Estimated by a model fitted to DFT

A hafnium divacancy in monoclinic ordered Hf0.5Zr0.5O2 (Pc) (modeled as an ordered alloy) was studied in surrogate HSE06 hybrid DFT (remark: shallow levels aren't counted), where its transition level above valence band (-2/-3) equals 2.04 eV.

Within ML-HSE06 hybrid DFT, Hf replacing Y complexed with a Cl interstitial defect in C-type Y2O3 (remark: shallow levels aren't counted) is found to have a transition level above valence band (-1/-2) of 5.63 eV.

Within ML-predicted HSE06 hybrid DFT, Ni replacing Ge complexed with Y replacing Ge in α-quartz GeO2 (P3_121) is found to have a binding energy (positive if they attract) (between neutral defects) of 1.15 eV.

Within ML-estimated HSE06 hybrid DFT, Lu on Ga's site next to Na on Ga's site in beta-Ga2O3 (C2/m) is found to have a binding energy (positive if they attract) (between neutral defects) of 0.27 eV.

Within ML-HSE06 hybrid DFT, As on N's site next to Ti on Al's site in wurtzite AlN (P63mc) is found to have a binding energy (positive if they attract) (Fermi level at the valence band's top) of -0.98 eV.

La replacing Al complexed with a Cu interstitial defect in alpha-Al2O3 was studied in surrogate HSE06 hybrid DFT, where its binding energy (positive if they attract) (La_Al(0) + Cu_i(+2) → La_Al–Cu_i(+2)) equals 0.35 eV.

Si on Ga's site next to interstitial Ni in zinc-blende GaP (F-43m) was studied in surrogate HSE06 hybrid DFT, where its binding energy (positive if they attract) (between neutral defects) equals 0.09 eV.

Within ML-estimated HSE06 hybrid DFT, Cl on As's site next to a vacancy of Ga in CuAu-I ordered InGaAs2 (P-4m2) (an ordered alloy) (remark: shallow levels aren't counted) is found to have a transition level above valence band (0/-1) of 0.14 eV.